Surrogate-model predictions

Compound	Functional	Remark	Work of separation [J/m²]
P4/mbm Hf3Si2(110) on Pm-3m SrTl(111)	ML-r²SCAN+rVV10	-	2.39
hexagonal Ti2AlC(0001) on orthorhombic YCrO3(100)	ML-r²SCAN+rVV10	this method failed a lab check: work of separation	3.76
orthorhombic Pd7Se4(010) on sillenite-type Bi12GeO20(110)	ML-r²SCAN+rVV10	this method failed a lab check: work of separation	1.02
orthorhombic AuSn4(001) on orthorhombic RuSb2(110)	ML-r²SCAN+rVV10	this method failed a lab check: work of separation	1.2
TiN(001)/ZrO2(001) (tetragonal zirconia structure)	ML-r²SCAN+rVV10	this method failed a lab check: a work of adhesion's change between two substrates	1.02
Pbcn V2C(110) on Ibam Ba2ZnBi2(010)	ML-r²SCAN+rVV10	this method failed a lab check: work of separation	1.42
hexagonal Be(10-11) on trigonal SrSb2O6(11-20)	ML-r²SCAN+rVV10	this method failed a lab check: work of separation	3.32
Ag(001) on OsO2(101) (rutile structure)	ML-r²SCAN+rVV10	this method has passed no lab check, and failed one on pairs that react	1.44
tetragonal Ni2B(110) on tetragonal Zr2Si(101)	ML-r²SCAN+rVV10	-	4.51
hexagonal ScB2(10-11) on NaCl-type InTe(100)	ML-r²SCAN+rVV10	-	1.44
tetragonal CuAlS2(101) on trigonal CuScS2(11-20)	ML-r²SCAN+rVV10	-	0.55
L12 TmIn3(110) on tetragonal FePt(001)	ML-r²SCAN+rVV10	-	3